Q: What does ML-r2SCAN+U give for RbLuNiO$_3$ (space group Cmcm, no. 63)?
A: The estimated energy band gap is 2.3 eV.

Task: estimate the ML-r2SCAN result for amorphous Si52Zr48 oxide (remark: a learned potential made the glass).
Answer: static relative permittivity 10

Task: estimate the ML-r2SCAN+rVV10 with HSE06 band edges result for a film of cubic Sc$_3$InN(110) on orthorhombic LiB$_3$O$_5$(100) (remark: this method failed a lab check).
Answer: n-type SBH 2.4 eV

Task: estimate the ML-r2SCAN+rVV10 result for the (001) surface of Cs$_2$CdTeAu$_2$Se$_4$ (space group P2$_1$/m, no. 11) (from the bulk band edges).
Answer: VBM depth below vacuum 3.7 eV

Task: estimate the ML-r2SCAN result for Au$_3$Ti/amorphous Al$_2$O$_3$ (remark: a learned potential made the glass).
Answer: unrelaxed work of separation 1.4 J/m²

Task: estimate the ML-r2SCAN with HSE06 band edges result for a H interstitial defect in BaPt$_2$S$_3$ (space group P4$_1$2$_1$2, no. 92) (remark: further charges may be stable).
Answer: acceptor level (0/1-) above E$_v$ 1.5 eV

Task: estimate the ML-r2SCAN+rVV10 result for amorphous Ge46S36Te18 (remark: a learned potential made the glass).
Answer: formation energy -0.1 eV per atom

Task: estimate the ML-r2SCAN+rVV10 with HSE06 band edges result for Se-site As in YPSe$_3$S (space group P$\bar{1}$, no. 2) (remark: further charges may be stable).
Answer: acceptor level (0/1-) above E$_v$ 1.3 eV

Task: estimate the ML-r2SCAN result for the (211) surface of Ba$_7$Mn$_2$Se$_7$S$_2$ (space group Pna2$_1$, no. 33).
Answer: VBM depth below vacuum 3.8 eV

Q: What does ML-HSE06 + SOC give for the Ge$_{0.5625}$Si$_{0.4375}$/Sn$_{0.0625}$Ge$_{0.9375}$ heterojunction, strained to GaAs (001) (remark: this method failed a lab check)?
A: The valence band offset of the first layer with respect to the second layer is -0.5 eV.

Task: estimate the ML-r2SCAN result for a neutral O vacancy in Er2Zr2O7 (space group Fd-3m) (O-rich).
Answer: E$_{form}$ 5.7 eV

Q: What does ML-r2SCAN give for NaPt$_2$Ge (space group Pmmn, no. 59)?
A: The Drude plasma energy ħΩ_p is 4.9 eV.

Task: estimate the ML-r2SCAN+rVV10 with HSE06 band edges result for a film of cubic MgAu(110) on cubic SiGe(110) (remark: this method failed a lab check).
Answer: n-type SBH 0.8 eV

Task: estimate the ML-r2SCAN result for the (213) surface of Rb$_3$Li$_3$Cu$_6$Si$_2$Pd$_6$ (space group I4/mmm, no. 139).
Answer: specific surface energy 0.6 J/m²

Q: What does ML-r2SCAN with HSE06's shift give for amorphous Pb64Fe36 oxynitride with 72% N (remark: a learned potential made the glass; this method failed a lab check)?
A: The estimated Tauc band gap is 2.1 eV.

Task: estimate the ML-r2SCAN result for BaPdAgGaSn (space group P4/nmm).
Answer: estimated energy band gap 0.0 eV

Task: estimate the ML-r2SCAN result for crystalline NbAlC$_2$/amorphous HfO$_2$ (remark: a learned potential made the glass; this method failed a lab check).
Answer: EWF 3.7 eV

Task: estimate the ML-HSE06 + SOC result for the Zn$_{0.625}$Hg$_{0.375}$S/Hg$_{0.3125}$Zn$_{0.6875}$S$_{0.75}$Te$_{0.25}$ heterojunction, strained to GaAs (001) (remark: this method failed a lab check).
Answer: valence band offset of the first layer with respect to the second layer -0.6 eV

Task: estimate the ML-r2SCAN result for a-Hf$_{0.54}$Y$_{0.36}$Sr$_{0.1}$O$_{1.57}$N$_{0.1}$ (remark: a learned potential made the glass).
Answer: static relative permittivity 19

Q: What does ML-r2SCAN give for Cr$_2$OAs (space group P2$_1$/m, no. 11)?
A: The bulk modulus K is 102 GPa.

Q: What does ML-r2SCAN+rVV10 with HSE06 band edges give for 1L WSSe (Se side down)/ZrSiTe (remark: this method failed a lab check)?
A: The n-type SBH is 1.6 eV.

Task: estimate the ML-DD-RSH-CAM result for interstitial Tm in TmOF (space group P4/nmm) (remark: further charges may be stable; 4f levels left out).
Answer: donor level (1+/0) above E$_v$ 7.1 eV

Q: What does ML-r2SCAN+rVV10 with HSE06 band edges give for Cd-site Tm in Cd$_3$BeSe$_4$ (space group P$\bar{4}$3m, no. 215) (remark: further charges may be stable; 4f levels left out)?
A: The donor level (1+/0) above E$_v$ is 2.1 eV.

Q: What does ML-r2SCAN give for NiZn$_8$ (space group I4/mmm, no. 139)?
A: The Drude plasma energy ħΩ_p is 8.0 eV.

Q: What does ML-r2SCAN+rVV10 give for the cubic ZrIr$_3$(110)/hexagonal CdSe(10$\bar{1}$0) interface (remark: this method failed a lab check)?
A: The ideal work of separation (W$_{sep}$) is 2.1 J/m².

Q: What does ML-r2SCAN give for silver monohydride (space group P6$_3$mc, no. 186)?
A: The electron effective mass is 0.27 m₀.

Task: estimate the ML model of a learned potential result for a-As$_{18}$Se$_6$S$_{76}$.
Answer: density 2.5 g cm⁻³

Task: estimate the ML-RPBE result for the (10$\bar{1}$2) surface of B$_{22}$P$_3$SeS$_3$ (space group P$\bar{3}$m1, no. 164).
Answer: RPBE-calculated hydrogen adsorption energy ΔE_H* -0.6 eV

Task: estimate the ML-r2SCAN+rVV10 result for a-Ge$_{46}$As$_{19}$Te$_{35}$ (remark: a learned potential made the glass).
Answer: elastic modulus (E) 34 GPa

Q: What does ML-r2SCAN give for a neutral Mg monovacancy in MgPb$_2$ (space group Fm$\bar{3}$m, no. 225) (Mg-rich limit)?
A: The E$_{form}$ is 0.4 eV.

Q: What does ML-r2SCAN+rVV10 give for 1L MoSSe (S side down)/NbS$_2$?
A: The unrelaxed work of separation W$_{sep}$ is 0.3 J/m².

Q: What does ML-r2SCAN+rVV10 give for F-43m CdSe(110) on I-42d CuInTe2(110) (remark: this method failed a lab check)?
A: The ideal work of separation (W$_{sep}$) is 0.9 J/m².